Estimates for ideal, clean interfaces

At the estimated r2SCAN+rVV10 level, Cmcm Sr3Sn2O7(100) on Fd-3m C(100) shows a work of separation of 1.66 J/m².

According to estimated r2SCAN+rVV10, orthorhombic Ni2Ge(100) on top of hexagonal WN(10-12) has a work of separation of 3.88 J/m².

At the estimated r2SCAN+rVV10 level, cubic LaAlO3(100) on top of cubic MgS(100) shows a work of separation of 1.08 J/m².

According to estimated r2SCAN+rVV10, P63/mmc Ta4AlC3(0001) on Cmcm TiSi2(010) has a work of separation of 4.39 J/m².

According to estimated r2SCAN+rVV10, bcc Ta(110) on top of tetragonal FeF2(110) (remark: this method failed a lab check: work of separation) has a work of separation of 1.95 J/m².

At the estimated r2SCAN+rVV10 level, fcc Rh(111) on top of rhombohedral Bi(01-15) shows a work of separation of 2.15 J/m².

At the estimated r2SCAN+rVV10 level, cubic YSe(100) on top of tetragonal Ta2B(001) shows a work of separation of 2.08 J/m².

At the estimated r2SCAN+rVV10 level, Al(111) on YAlO3(100) (orthorhombic perovskite structure) (remark: this method failed a lab check: a work of adhesion's change between two substrates) shows a work of separation of 1.15 J/m².

At the estimated r2SCAN+rVV10 level, Fm-3m ThGe(100) on R-3m PtCoO2(01-12) shows a work of separation of 2.43 J/m².

At the estimated r2SCAN+rVV10 level, Pa-3 PdAs2(100) on Fm-3m KCl(100) (remark: this method failed a lab check: work of separation) shows a work of separation of 0.32 J/m².

According to estimated r2SCAN+rVV10, fcc Pd(100) on top of C40 TaGe2(10-10) has a work of separation of 4.13 J/m².

According to estimated r2SCAN+rVV10, Cmcm ZrTe5(010) on I4/mmm Gd2BiO2(101) has a work of separation of 1.05 J/m².

According to estimated r2SCAN+rVV10, fcc Pd(100) on top of orthorhombic Y4C5(110) has a work of separation of 3.37 J/m².

At the estimated r2SCAN+rVV10 level, monoclinic Nb2Se3(10-1) on top of 4H SiC(11-20) (remark: this method failed a lab check: work of separation) shows a work of separation of 0.61 J/m².

According to estimated r2SCAN+rVV10, P63/mmc Hf(10-11) on C2/m NbAs2(001) has a work of separation of 3.94 J/m².

At the estimated r2SCAN+rVV10 level, CsCl-type LiTl(100) on top of cubic Rb2Se(111) (remark: this method failed a lab check: work of separation) shows a work of separation of 0.36 J/m².

According to estimated r2SCAN+rVV10, cubic YMg(100) on top of zinc-blende ZnTe(110) (remark: this method failed a lab check: work of separation) has a work of separation of 1.86 J/m².

At the estimated r2SCAN+rVV10 level, tetragonal CoSn2(101) on top of monoclinic LaNbO4(110) (remark: this method failed a lab check: work of separation) shows a work of separation of 0.55 J/m².

At the estimated r2SCAN+rVV10 level, trigonal MgAl2C2(10-11) on top of orthorhombic Bi2GeO5(110) shows a work of separation of 1.48 J/m².

At the estimated r2SCAN+rVV10 level, TiSi2(001) [Fddd] on top of cubic TaN(100) shows a work of separation of 2.66 J/m².

According to estimated r2SCAN+rVV10, hexagonal Sr(0001) on top of hexagonal Re(0001) has a work of separation of 2.32 J/m².

At the estimated r2SCAN+rVV10 level, I4/mcm Mo5Si3(100) on Pm-3m TbZn(100) shows a work of separation of 3.73 J/m².

At the estimated r2SCAN+rVV10 level, orthorhombic BaBr2(001) on top of orthorhombic As2O5(101) shows a work of separation of 0.71 J/m².

According to estimated r2SCAN+rVV10, Fd-3m LiGa(110) on Pmn21 WTe2(001) has a work of separation of 0.56 J/m².